Machine-learning estimates, not calculations

Cmcm ScSi(010) on P-3m1 AgScSe2(10-14) by estimated r²SCAN+rVV10 (remark: this method failed a lab check: work of separation) => interface separation energy 1.45 J m-2
rhombohedral PtTe(0001)/orthorhombic TlF₃(101) by estimated r²SCAN+rVV10 (remark: this method failed a lab check: work of separation) => interface separation energy 0.75 J m-2
P63/mmc Ti3AlC2(0001) on P63mc AlN(0001)B by estimated r²SCAN+rVV10 (remark: this method failed a lab check: work of separation) => interface separation energy 4.7 J m-2
monoclinic Nb₂Se(001)/L12 ThRh₃(110) by estimated r²SCAN+rVV10 => interface separation energy 2.66 J m-2
P-62m Pd2Ge(10-10) on Pna21 ZnGeN2(100) by estimated r²SCAN+rVV10 (remark: this method failed a lab check: work of separation) => interface separation energy 2.22 J m-2
α-Ti₃AlC₂(0001)/α-Mg₃Sb₂(0001) by estimated r²SCAN+rVV10 (remark: this method failed a lab check: work of separation) => interface separation energy 2.21 J m-2
tetragonal MgF₂(100)/hexagonal LiO(11-20) by estimated r²SCAN+rVV10 => interface separation energy 1.21 J m-2
Ce(001) on Li2SiO3(100) (lithium metasilicate structure) by estimated r²SCAN+rVV10 (remark: this method failed a lab check: a work of adhesion's change between two substrates) => work of interfacial separation per unit area 0.85 J m-2